Properties predicted by machine learning (not first-principles results).

ML-r2SCAN meta-GGA gives the Vac_Ni⁰ defect in ThNi (No. 131) (Ni-rich) an E_form of 1.2 eV.
ML-r²SCAN+U predicts that the Vac_O⁰ defect in SrFe2Si4O12 (No. 5) (O-rich) has an E_form of 4.4 eV.
ML-r2SCAN meta-GGA predicts that the Vac_Nb⁰ defect in ZrNb3ZnIn2C (No. 160) (Nb-rich) has an E_form of 2.5 eV.
ML-r2SCAN meta-GGA predicts that the Vac_Ni⁰ defect in TaNi4Ag (No. 216) (Ni-rich) has an E_form of 1.7 eV.